Machine-learning estimates, not calculations

## low quartz (silicon(IV) oxide), Cu-Cu pair (Cu<sub>i</sub>–Cu<sub>i</sub>)
surrogate hybrid DFT (HSE06) results
binding energy (positive if they attract) (between neutral defects): 3.8 eV

## bixbyite In2O3 (Ia-3), Ca on In's site next to Ge on In's site
surrogate hybrid DFT (HSE06) results
binding energy (positive if they attract) (Ca_In(-1) + Ge_In(+1) → Ca_In–Ge_In(0)): 0.55 eV

## hafnium(IV) oxide (Pca2<sub>1</sub>), Ti-S pair (TiHf–SO)
surrogate hybrid DFT (HSE06) results
binding energy (positive if they attract) (Fermi level at the conduction band's bottom): 0.36 eV

## α-aluminum(III) oxide, Nb-La pair (NbAl–LaAl)
ML-estimated hybrid DFT (HSE06) results
binding energy (positive if they attract) (between neutral defects): 0.35 eV

## cubic gallium monophosphide, Zn-I pair (ZnGa–IP)
surrogate hybrid DFT (HSE06) results
binding energy (positive if they attract) (Fermi level at mid-gap): 1.03 eV

## wurtzite ZnO (P63mc), Al on Zn's site next to interstitial Zn
surrogate hybrid DFT (HSE06) results
binding energy (positive if they attract) (between neutral defects): -0.68 eV

## diamond-cubic Ge (Fd-3m), Sb on Ge's site next to interstitial Li
estimated hybrid DFT (HSE06) results
binding energy (positive if they attract) (Fermi level at mid-gap): -0.3 eV

## wurtzite gallium mononitride, vacancy-Y pair (VGa–YGa)
ML-estimated hybrid DFT (HSE06) results
binding energy (positive if they attract) (Y_Ga(0) + v_Ga(+1) → Y_Ga–v_Ga(+1)): 0.46 eV